Rough figures, taken from calculations and perturbed at random.

As for Si_Al or Si_Ga at the Al0.25Ga0.75As/GaAs(001) interface (1.56×10¹⁴ per cm²), the E(dopant in Al0.25Ga0.75As) − E(dopant in GaAs) with approximate HSE06 comes out at 0.10 eV.
The predicted metastable (−/0) charge transition level below the CBM for the Si(C)–C(i) pair in cubic diamond (carbon), using approximate HSE06, is about 0.7 eV.
The approximate r2SCAN number for the association energy for Ge(Ga) (q = +1) + Zn(Ga) (q = -1) ⇌ (Ge(Ga)-Zn(Ga)) (q = 0) (energy released on pairing) of the Ge(Ga)–Zn(Ga) pair in gallium(III) nitride (GaN) is about 0.59 eV.
The (+/2+) charge transition level above the VBM obtained with approximate HSE06 for the O(C)–Ti(Si) pair in 4H-silicon carbide (#186) is 2.1 eV.
For reference, the approximate r2SCAN association energy for As(Si) (q = -1) + C(O) (q = 0) ⇌ (As(Si)-C(O)) (q = -1) (energy released on pairing) for As on Si's site next to C on O's site in alpha-quartz SiO2 (P3221) (remark: As_Si–C_O can rearrange into a lower defect) is about 1.92 eV.
The free energy change per solute atom on segregation from the bulk to grain boundaries obtained with approximate r2SCAN for a solid solution of hydrogen in silver at a temperature of 400 K is about 0.23 eV.
At the approximate HSE06 level, the dopant energy on the As sublattice deep inside In0.5Ga0.5As, relative to the primary interface site for Se in place of As at the interface of In0.5Al0.5As on In0.5Ga0.5As(001) (1.44×10¹⁴ per cm²) is about -0.1 eV.
If approximate r²SCAN (Ansatz, unrelaxed) is used for a-Ti0.33Si0.67/Si interface model 4 with B_Si in plane 3 (site 1, 4 Si in the first shell), the resulting energy of segregation from the bulk is about -0.3 eV.
Checked the approximate HSE06 association energy for Ga(Hf) (q = -1) + Ga(Hf) (q = -1) ⇌ (Ga(Hf)-Ga(Hf)) (q = -2) (energy released on pairing) for the Ga(Hf)–Ga(Hf) pair in monoclinic HZO (HfZrO4) (#7, an ordered alloy) and got 0.17 eV.
